Machine-learning estimates, not calculations

We ran ML-estimated HSE06 on a pair made of Na in an interstitial position and substitutional Ti on the Hf site in monoclinic HfO₂ and found that its pair binding energy (positive means attraction) for (Ti_Hf-Naᵢ)⁻¹ from Ti_Hf⁻² + Naᵢ⁺¹ is 1.12 eV.

When interstitial S diffusion in wurtzite BeO [P6₃mc, no. 186] (q=+2) is calculated with ML-r²SCAN, the migration barrier is 1.9 eV.

When interstitial C diffusion in α-quartz SiO₂ [P3₂21, no. 154] (q=-2) is calculated with estimated HSE06, the migration barrier is 2.18 eV.

When a pair made of O in an interstitial position and substitutional Re on the Si site in 4H-SiC is calculated with estimated HSE06, the pair binding energy (positive means attraction) for EF at the VBM is 0.2 eV.

When diffusion of the Mo_In-v_In complex in bixbyite In₂O₃ [Ia-3, no. 206] (q=0) is calculated with ML-predicted r²SCAN, the migration barrier is 3.16 eV.

We ran surrogate HSE06 on a pair made of Li in an interstitial position and a substitutional Bi dopant in diamond-cubic Ge and found that its pair binding energy (positive means attraction) for EF at the CBM is 0.06 eV.

We ran estimated HSE06 on a pair made of O in an interstitial position and substitutional Ti on the Ga site in zincblende GaAs and found that its pair binding energy (positive means attraction) for neutral defects is 0.3 eV.

We ran estimated HSE06 on a pair made of a missing In atom and substitutional P on the Zn site in InGaZnO₄ [P2/m, no. 10] (ordered alloy phase) (remark: shallow levels aren't counted) and found that its Ec − ε(0/+1) is 2.11 eV.

When interstitial Ge diffusion in rocksalt MgO [Fm-3m, no. 225] (q=+4) is calculated with ML-estimated HSE06, the migration barrier is 2.64 eV.

When interstitial Ru diffusion in zincblende BN [F-43m, no. 216] (q=0) is calculated with ML-r²SCAN, the migration barrier is 1.4 eV.

When a pair made of H in an interstitial position and substitutional Be on the Cd site in sphalerite-type CdTe is calculated with surrogate HSE06, the pair binding energy (positive means attraction) for (Be_Cd-Hᵢ)⁻¹ from Be_Cd⁰ + Hᵢ⁻¹ is 0.38 eV.

When a pair made of substitutional Y on the Zr site and substitutional Ba on the Zr site in HfZrO₄ [Pc, no. 7] (ordered alloy phase) is calculated with surrogate HSE06, the pair binding energy (positive means attraction) for Fermi level at the host's own trapped hole's level is 0.17 eV.

When a pair made of substitutional Te on the O site and substitutional N on the O site in hexagonal La₂O₃ is calculated with estimated HSE06 (remark: shallow levels aren't counted), the Ec − ε(-3/-1) is 0.06 eV.

When Li on Ti's site next to interstitial Ni in tetragonal SrTiO3 [I4/mcm] is calculated with surrogate HSE06 (remark: shallow levels aren't counted), the ε(-2/-1) − Ev is 2.02 eV.

When a pair made of Ni in an interstitial position and a substitutional Y dopant in diamond cubic Si is calculated with ML-estimated HSE06 (remark: shallow levels aren't counted), the ε(0/+1) − Ev is 0.47 eV.

We ran ML-predicted HSE06 on a pair made of substitutional Sb on the Zn site and substitutional Cl on the O site in B4 ZnO and found that its pair binding energy (positive means attraction) for EF at midgap is -1.45 eV.